crystal; functional; remark; work of separation [J/m²]
Zn(0001) on NiGe(011) (MnP structure); ML-r2SCAN+rVV10; this method failed a lab check; 1.55
Rh(001) on CaF2(111) (fluorite structure); ML-r2SCAN+rVV10; this method failed a lab check; 0.59
scandium trialuminide (111) on top of molybdenum monoboride (110); ML-r2SCAN+rVV10; this method failed a lab check; 3.13
Mo(110) on Mg-ended MgB2(0001) (aluminium diboride structure); ML-r2SCAN+rVV10; this method failed a lab check; 3.31
lead(111) on top of B-ended titanium diboride (0001); ML-r2SCAN+rVV10; this method failed a lab check; 2.09
lead(111) on top of PdCoO2(01−11); ML-r2SCAN+rVV10; this method failed a lab check; 1.54
cerium(111) on top of magnesium oxide (001); ML-r2SCAN+rVV10; this method failed a lab check; 0.81
titanium nitride (001) on top of Ti-ended titanium tin carbide (0001); ML-r2SCAN+rVV10; this method failed a lab check; 2.98